Output of a DFT surrogate

With ML-r2SCAN, we obtain for K$_2$NaMg$_3$As$_3$O$_{12}$ (I-4m2) (remark: without LO-TO splitting) a highest zone-center phonon of 887 cm⁻¹.
With ML-r2SCAN, we obtain for LaAu3Bi (Cmcm) (remark: without LO-TO splitting) a highest zone-center phonon of 150 cm⁻¹.
With ML-r2SCAN, we obtain for MgAl$_2$SnO$_6$ (Pna2$_1$) (remark: without LO-TO splitting) a highest zone-center phonon of 843 cm⁻¹.
Calculations on RbTlSb$_6$O$_{16}$ (Cc) with ML-HSE06 (remark: without LO-TO splitting) yield a highest zone-center phonon of 869 cm⁻¹.
Calculations on LiHg$_2$AlS$_4$ (C2/m) with ML-r2SCAN (remark: without LO-TO splitting) yield a highest zone-center phonon of 444 cm⁻¹.
Calculations on Al$_4$Bi$_9$Sb$_3$Se$_{18}$S$_6$ (Cmc2$_1$) with ML-r2SCAN+rVV10 (remark: without LO-TO splitting) yield a highest zone-center phonon of 465 cm⁻¹.
With ML-r2SCANh, we obtain for Ga2PbO4 (P4122) (remark: without LO-TO splitting) a highest zone-center phonon of 782 cm⁻¹.
Calculations on Hf2PON (P3m1) with ML-r2SCAN (remark: without LO-TO splitting) yield a highest zone-center phonon of 628 cm⁻¹.
With ML-r2SCAN, we obtain for Sc$_4$Cr$_3$SeO$_{17}$ (P2$_1$/m) (remark: without LO-TO splitting) a highest zone-center phonon of 1008 cm⁻¹.
Calculations on CaMgP$_4$O$_{12}$ (Pnma) with ML-r2SCAN+U (remark: without LO-TO splitting) yield a highest zone-center phonon of 1354 cm⁻¹.
Calculations on LaGeTe2S (R3) with ML-r2SCAN+rVV10 (remark: without LO-TO splitting) yield a highest zone-center phonon of 324 cm⁻¹.
With ML-r2SCAN, we obtain for Sr2ScAlO5 (Cmc21) (remark: without LO-TO splitting) a highest zone-center phonon of 796 cm⁻¹.